Machine-learning estimates, not calculations

- HfSiO4 (I41/amd), nearest-neighbour pair of Na on the Hf sublattice and Cd on the Si sublattice: ML-estimated HSE06 binding energy (attraction positive) for Cd_Si(-2) + Na_Hf(-3) → Cd_Si–Na_Hf(-5) -1.88 eV
- 4H-SiC (P6₃mc), vanadium interstitial paired with a vacancy on the silicon sublattice: surrogate hybrid DFT (HSE06) binding energy (positive if they attract) (between neutral defects) 5.83 eV